Surrogate-model predictions

Q: What does ML-estimated HSE06 give for a pair made of a substitutional lutetium impurity at the hafnium site and a substitutional molybdenum impurity at the hafnium site ($\mathrm{Lu_{Hf}}$–$\mathrm{Mo_{Hf}}$) in monoclinic HfO$_2$?
A: The binding energy (positive if they attract) (Fermi level at the host's own trapped hole's level) is 0.04 eV.

Task: estimate the ML-predicted HSE06 result for a pair made of a substitutional indium impurity at the magnesium site and an interstitial nickel atom ($\mathrm{In_{Mg}}$–$\mathrm{Ni_{i}}$) in periclase (MgO).
Answer: binding energy (positive if they attract) (Fermi level at mid-gap) -0.49 eV

Q: What does surrogate HSE06 give for a pair made of a substitutional carbon impurity at the selenium site and a substitutional chlorine impurity at the selenium site ($\mathrm{C_{Se}}$–$\mathrm{Cl_{Se}}$) in 2H-Se$_2$W [P6$_3$/mmc]?
A: The binding energy (positive if they attract) (C_Se(0) + Cl_Se(+1) → C_Se–Cl_Se(+1)) is 0.15 eV.

Task: estimate the estimated HSE06 result for a pair made of a substitutional boron impurity at the indium site and a substitutional beryllium impurity at the indium site ($\mathrm{B_{In}}$–$\mathrm{Be_{In}}$) in cubic In$_2$O$_3$.
Answer: binding energy (positive if they attract) (B_In(+1) + Be_In(+1) → B_In–Be_In(+2)) 0.61 eV

Task: estimate the ML-predicted HSE06 result for a pair made of a substitutional lithium impurity at the zirconium site and a substitutional niobium impurity at the zirconium site ($\mathrm{Li_{Zr}}$–$\mathrm{Nb_{Zr}}$) in monoclinic O$_2$Zr.
Answer: binding energy (positive if they attract) (Li_Zr(-3) + Nb_Zr(+1) → Li_Zr–Nb_Zr(-2)) 0.85 eV

Task: estimate the ML-estimated HSE06 result for a pair made of an interstitial sodium atom and an interstitial nickel atom ($\mathrm{Na_{i}}$–$\mathrm{Ni_{i}}$) in diamond cubic Si.
Answer: binding energy (positive if they attract) (between neutral defects) 0.06 eV

Task: estimate the estimated HSE06 result for a pair made of a substitutional hafnium impurity at the tungsten site and a substitutional tantalum impurity at the tungsten site ($\mathrm{Hf_{W}}$–$\mathrm{Ta_{W}}$) in tungstenite (S$_2$W) [P6$_3$/mmc].
Answer: binding energy (positive if they attract) (Hf_W(-2) + Ta_W(-1) → Hf_W–Ta_W(-3)) -1.09 eV

Q: What does estimated HSE06 give for Zr on Ca's site next to interstitial Mn in CaF2 [Fm-3m]?
A: The binding energy (positive if they attract) (Zr_Ca(0) + Mn_i(-1) → Zr_Ca–Mn_i(-1)) is 1.02 eV.

Task: estimate the ML-HSE06 result for a pair made of a substitutional hafnium impurity at the titanium site and a substitutional tantalum impurity at the titanium site ($\mathrm{Hf_{Ti}}$–$\mathrm{Ta_{Ti}}$) in rutile O$_2$Ti [P4$_2$/mnm].
Answer: binding energy (positive if they attract) (Hf_Ti(0) + Ta_Ti(0) → Hf_Ti–Ta_Ti(0)) -0.01 eV

Task: estimate the ML-estimated HSE06 result for Te on N's site next to a vacancy of N in Si2N2O [Cmc21].
Answer: binding energy (positive if they attract) (Te_N(-1) + v_N(-1) → Te_N–v_N(-2)) 1.29 eV

Q: What does ML-estimated HSE06 give for C on La's site next to Na on La's site in hexagonal La2O3 [P-3m1]?
A: The binding energy (positive if they attract) (Fermi level at the conduction band's bottom) is -1 eV.

Q: What does surrogate HSE06 give for a pair made of a substitutional gold impurity at the carbon site and an interstitial oxygen atom ($\mathrm{Au_{C}}$–$\mathrm{O_{i}}$) in 4H-CSi [P6$_3$mc]?
A: The binding energy (positive if they attract) (Au_C(+1) + O_i(+1) → Au_C–O_i(+2)) is 1.12 eV.

Task: estimate the estimated HSE06 result for As on B's site next to interstitial Na in BN [F-43m].
Answer: binding energy (positive if they attract) (As_B(+1) + Na_i(+1) → As_B–Na_i(+2)) -0.36 eV

Task: estimate the estimated HSE06 result for Sr on Si's site next to interstitial Li in alpha-quartz SiO2 [P3221].
Answer: binding energy (positive if they attract) (Sr_Si(0) + Li_i(+1) → Sr_Si–Li_i(+1)) 1.22 eV

Task: estimate the surrogate HSE06 result for Hf on Ga's site next to Ti on Ga's site in zinc-blende GaAs [F-43m].
Answer: binding energy (positive if they attract) (between neutral defects) 0.06 eV

Task: estimate the estimated HSE06 result for a pair made of a substitutional beryllium impurity at the indium site and a zinc-on-indium antisite defect ($\mathrm{Be_{In}}$–$\mathrm{Zn_{In}}$) in GaInO$_4$Zn [P2/m] (ordered alloy).
Answer: binding energy (positive if they attract) (Be_In(+1) + Zn_In(+1) → Be_In–Zn_In(+2)) 0.49 eV

Task: estimate the estimated HSE06 result for a pair made of a substitutional iron impurity at the gallium site and a substitutional silicon impurity at the gallium site ($\mathrm{Fe_{Ga}}$–$\mathrm{Si_{Ga}}$) in monoclinic Ga$_2$O$_3$.
Answer: binding energy (positive if they attract) (Fermi level at the host's own trapped hole's level) -0.23 eV

Q: What does ML-HSE06 give for I on N's site next to interstitial Li in wurtzite GaN [P63mc]?
A: The binding energy (positive if they attract) (I_N(0) + Li_i(+1) → I_N–Li_i(+1)) is 0.33 eV.

Task: estimate the estimated HSE06 result for a pair made of a substitutional iron impurity at the aluminum site and a substitutional titanium impurity at the aluminum site ($\mathrm{Fe_{Al}}$–$\mathrm{Ti_{Al}}$) in wurtzite AlN [P6$_3$mc].
Answer: binding energy (positive if they attract) (Fermi level at the conduction band's bottom) -0.17 eV

Q: What does surrogate HSE06 give for a pair made of a substitutional tellurium impurity at the nitrogen site and a vacancy on the silicon sublattice ($\mathrm{Te_{N}}$–$\mathrm{V_{Si}}$) in β-N$_4$Si$_3$ [P6$_3$/m]?
A: The binding energy (positive if they attract) (between neutral defects) is 9.72 eV.

Q: What does ML-predicted HSE06 give for In on Ge's site next to Mg on Ge's site in alpha-quartz GeO2 [P3121]?
A: The binding energy (positive if they attract) (In_Ge(-1) + Mg_Ge(-2) → In_Ge–Mg_Ge(-3)) is -1.55 eV.

Task: estimate the estimated HSE06 result for As on O's site next to Sn on Y's site in cubic Y2O3 [Ia-3].
Answer: binding energy (positive if they attract) (As_O(-1) + Sn_Y(-1) → As_O–Sn_Y(-2)) 0.7 eV

Q: What does ML-HSE06 give for a pair made of an interstitial copper atom and an interstitial lithium atom ($\mathrm{Cu_{i}}$–$\mathrm{Li_{i}}$) in cubic diamond (C)?
A: The binding energy (positive if they attract) (Cu_i(0) + Li_i(0) → Cu_i–Li_i(0)) is 3.08 eV.

Task: estimate the ML-HSE06 result for Fe on Ge's site next to I on Ge's site in diamond-cubic Ge [Fd-3m].
Answer: binding energy (positive if they attract) (between neutral defects) 0.7 eV

Q: What does ML-HSE06 give for Be on Al's site next to interstitial H in alpha-Al2O3 [R-3c]?
A: The binding energy (positive if they attract) (Be_Al(0) + H_i(+1) → Be_Al–H_i(+1)) is 0.68 eV.

Q: What does surrogate HSE06 give for a pair made of a substitutional aluminum impurity at the strontium site and a substitutional iron impurity at the strontium site ($\mathrm{Al_{Sr}}$–$\mathrm{Fe_{Sr}}$) in antiferrodistortive O$_3$SrTi?
A: The binding energy (positive if they attract) (Fermi level at the conduction band's bottom) is 0.05 eV.

Task: estimate the estimated HSE06 result for a pair made of a substitutional aluminum impurity at the gallium site and an antimony self-interstitial ($\mathrm{Al_{Ga}}$–$\mathrm{Sb_{i}}$) in zinc-blende GaSb.
Answer: binding energy (positive if they attract) (Al_Ga(0) + Sb_i(+1) → Al_Ga–Sb_i(+1)) 0.24 eV

Task: estimate the ML-HSE06 result for a pair made of a substitutional magnesium impurity at the lanthanum site and a substitutional yttrium impurity at the lanthanum site ($\mathrm{Mg_{La}}$–$\mathrm{Y_{La}}$) in rhombohedral AlLaO$_3$.
Answer: binding energy (positive if they attract) (Fermi level at mid-gap) 0.04 eV

Task: estimate the surrogate HSE06 result for Al on Sn's site next to Fe on Sn's site in rutile SnO2 [P42/mnm].
Answer: binding energy (positive if they attract) (between neutral defects) 0.82 eV

Q: What does ML-estimated HSE06 give for Ga on Mo's site next to W on Mo's site in 2H-MoS2 [P63/mmc]?
A: The binding energy (positive if they attract) (Fermi level at the conduction band's bottom) is -0.18 eV.

Task: estimate the surrogate HSE06 result for As on Te's site next to O on Te's site in zinc-blende CdTe [F-43m].
Answer: binding energy (positive if they attract) (As_Te(-1) + O_Te(0) → As_Te–O_Te(-1)) 0.1 eV

Task: estimate the estimated HSE06 result for a vacancy of O next to interstitial Co in wurtzite ZnO [P63mc].
Answer: binding energy (positive if they attract) (v_O(+2) + Co_i(+1) → v_O–Co_i(+3)) -0.6 eV